| formula | functional | remark | ε(0) |
|---|---|---|---|
| amorphous Si45Cu29B18Zn8 oxide | ML-r2SCAN | a learned potential made the glass | 5.84 |
| GeTeSe glass (atomic ratio Ge:Te:Se = 38:32:30) | ML-r2SCAN | a learned potential made the glass | 18.0 |
| amorphous Si72B21N7 oxide | ML-r2SCAN | a learned potential made the glass | 3.79 |
| Sn–Zn–W–Mg–O glass (25.4 at.% Sn, 6.3 at.% Zn, 2.1 at.% W, 1.4 at.% Mg and 64.8 at.% O) | ML-r2SCAN | a learned potential made the glass | 14.8 |
| GeAsS glass (atomic ratio Ge:As:S = 25:34:41) | ML-r2SCAN | a learned potential made the glass | 10.9 |
| Ga–Sn–In–Mg–O glass (17.1 at.% Ga, 10.1 at.% Sn, 7.4 at.% In, 4.3 at.% Mg and 61.2 at.% O) | ML-r2SCAN | a learned potential made the glass | 13.3 |
| Hf–Ga–Ge–O glass (21.7 at.% Hf, 10.2 at.% Ga, 3.2 at.% Ge and 65 at.% O) | ML-r2SCAN | a learned potential made the glass | 15.7 |
| Lu–Pb–Ge–O glass (24.1 at.% Lu, 8.4 at.% Pb, 7.6 at.% Ge and 59.8 at.% O) | ML-r2SCAN | a learned potential made the glass | 15.7 |
| TeSe glass (atomic ratio Te:Se = 16:84) | ML-r2SCAN | a learned potential made the glass | 12.4 |
| GaSeS glass (atomic ratio Ga:Se:S = 3:29:68) | ML-r2SCAN | a learned potential made the glass | 5.61 |
| Ge–Zr–O glass (20 at.% Ge, 13.3 at.% Zr and 66.7 at.% O) | ML-r2SCAN | a learned potential made the glass | 11.7 |
| amorphous Sb48As15Se33In4 | ML-r2SCAN | a learned potential made the glass | 34.9 |
| amorphous Si63Ca30Mg7 oxide | ML-r2SCAN | a learned potential made the glass | 7.05 |
| AlSiAsSe glass (atomic ratio Al:Si:As:Se = 5:17:24:54) | ML-r2SCAN | a learned potential made the glass | 8.1 |
| Ti–Al–Hf–O glass (20 at.% Ti, 10.5 at.% Al, 4.6 at.% Hf and 64.9 at.% O) | ML-r2SCAN | a learned potential made the glass | 20.7 |
| SiAsSe glass (atomic ratio Si:As:Se = 12:26:62) | ML-r2SCAN | a learned potential made the glass | 8.6 |
| Si–Al–Y–O glass (17.2 at.% Si, 12.1 at.% Al, 7.3 at.% Y and 63.4 at.% O) | ML-r2SCAN | a learned potential made the glass | 7.7 |
| Te–Zr–Si–O glass (13.7 at.% Te, 10.7 at.% Zr, 9 at.% Si and 66.7 at.% O) | ML-r2SCAN | a learned potential made the glass | 13.4 |
| amorphous P3Se41Ga56 | ML-r2SCAN | a learned potential made the glass | 14.4 |
| amorphous As16Se49Te35 | ML-r2SCAN | a learned potential made the glass | 20.1 |
| amorphous Pb65Bi20Ga15 oxide | ML-r2SCAN | a learned potential made the glass | 19.3 |
| BOH glass (atomic ratio B:O:H = 72:12:16, 2.380 g/cc) | ML-r2SCAN | a learned potential made the glass | 12.3 |
| In–W–Hf–O glass (14.5 at.% In, 10.6 at.% W, 7.1 at.% Hf and 67.8 at.% O) | ML-r2SCAN | a learned potential made the glass | 14.8 |
| Ti–Zr–Si–O glass (13.3 at.% Ti, 11.3 at.% Zr, 8.7 at.% Si and 66.7 at.% O) | ML-r2SCAN | a learned potential made the glass | 16.8 |
| amorphous In57Sn30Mg13 oxide | ML-r2SCAN | a learned potential made the glass | 15.2 |
| Si–Ca–O–N glass (36.5 at.% Si, 1.9 at.% Ca, 35.1 at.% O and 26.5 at.% N) | ML-r2SCAN | a learned potential made the glass | 6.30 |
| amorphous Sn55Ta45 oxide | ML-r2SCAN | a learned potential made the glass | 16.0 |
| amorphous Ta59Ba41 oxide | ML-r2SCAN | a learned potential made the glass | 14.4 |
| Te–Nb–O glass (21.9 at.% Te, 9.8 at.% Nb and 68.3 at.% O) | ML-r2SCAN | a learned potential made the glass | 26.2 |
| Te–Si–O glass (20.7 at.% Te, 12.7 at.% Si and 66.7 at.% O) | ML-r2SCAN | a learned potential made the glass | 12.8 |
| Hf–Ti–Zr–O glass (14 at.% Hf, 12.7 at.% Ti, 6.7 at.% Zr and 66.7 at.% O) | ML-r2SCAN | a learned potential made the glass | 23.3 |
| Al–In–O glass (23.2 at.% Al, 16.8 at.% In and 60 at.% O) | ML-r2SCAN | a learned potential made the glass | 11.6 |